Values estimated by a neural network

Calculations on La_Ba in TiBaO3 (R3m, #160) with an ML model of the study of a defect (r²SCAN, against HSE06's band edges) (remark: further charges may be stable) yield a defect formation energy at mid-gap under the most favorable growth conditions of -1.63 eV.

With ML-r²SCAN, we obtain for Y4Pt3Zn (Imm2) a bulk modulus K of 96 GPa.

Calculations on the (110) RePGe surface (I4mm, #107) with ML-r²SCAN yield a work function φ of 4.61 eV.

With ML-OFR2, we obtain for MgAuMn (I4mm, #107) a formation energy of -0.21 eV atom⁻¹.